Estimates, from a fitted model

For each compound: ML-estimated mean atomic volume [Å³ per atom]; ML-estimated Vickers hardness [GPa]
RbWBr6: 32 0.9
H₈PdC₄Cl₂O₂: 11.2 1.3
RuBi: 21 2.7
EuH₁₁Br₂O₆: 11.4 1.4
Al3F18Ga2Rb3: 13.4 3.5
CsYbF4: 18.2 2.8
PdBiBa: 30 1.9
Bi₂Eu: 32 1.2